Machine-learning estimates, not calculations

crystal & symmetry & system & functional & remark & energy of the -3/-4 transition below the conduction band bottom [eV] \\
\hline
monoclinic HfO2 & P21/c & complex of As at a Hf site and Si on the Hf site & estimated HSE06 & shallow levels aren't counted & 0.51 \\